compound	theory	remark	result
junction between β-Al₀.₅In₀.₅GaO₃ and β-Al₀.₂₅In₀.₂₅Ga₁.₅O₃, (001) orientation, at the in-plane lattice constant of β-Al₁.₅Ga₀.₅O₃	an ML model of a dielectric-dependent hybrid+SOC	this method failed a lab check	Ec(β-Al₀.₂₅In₀.₂₅Ga₁.₅O₃) - Ec(β-Al₀.₅In₀.₅GaO₃) 0.12 eV
junction between β-Al₀.₇₅In₀.₅Ga₀.₇₅O₃ and β-AlGaO₃, (010) orientation, at the in-plane lattice constant of β-Ga₂O₃	an ML model of a dielectric-dependent hybrid+SOC	this method failed a lab check	Ec(β-AlGaO₃) - Ec(β-Al₀.₇₅In₀.₅Ga₀.₇₅O₃) 1.14 eV
junction between KTaO₃ and NaSbO₃, (001) orientation, at the in-plane lattice constant of SrTiO₃	an ML model of a dielectric-dependent hybrid+SOC	this method failed a lab check	Ec(NaSbO₃) - Ec(KTaO₃) -1.04 eV
junction between La₀.₅Bi₀.₅ScO₃ and BaSnO₃, (001) orientation, at the in-plane lattice constant of SrTiO₃	an ML model of a dielectric-dependent hybrid+SOC	this method failed a lab check	Ec(BaSnO₃) - Ec(La₀.₅Bi₀.₅ScO₃) -1.73 eV